Formula & Space group & Method & Result \\
\hline
SrPd4Si2 & No. 136 & ML-DFT (r2SCAN) & interband ε2 (1 eV) 34.2 \\
Sr6Pt9S8O16 & No. 166 & ML-DFT (r2SCAN) & ionic permittivity 5.3 \\
Ag3PdTa4 & No. 139 & ML-DFT (r2SCAN) & volume 17.1 Å³ per atom \\
Sr3Al3VSi2O14 & No. 150 & ML-DFT (r2SCAN) & largest thickness coupling k2 1.67 % \\